Estimates, from a fitted model

Columns: ML-estimated shear modulus [gigapascals]; ML-estimated Young's modulus [gigapascals]; ML-estimated ΔH_f [eV per atom]; ML-estimated melting point [K]
HoZn2PN4 83 210 -0.96 1811
Nb4MgB3 [P63/mmc] 140 342 -0.62 2514
Fe₀.₉₅Ni₀.₀₅ 73 191 0.02 1619
VNbW 67 182 -0.04 2472
NaBaF₃ 30.8 74 -3.71 1278
CuMgGe 41.7 106 -0.20 1063
Fe₂YC₂ [P4/mbm, #127] 77 197 -0.31 1839
In₂Ho₂SrO₇ 69 176 -2.97 2170
VNbY 25.4 67 0.02 1573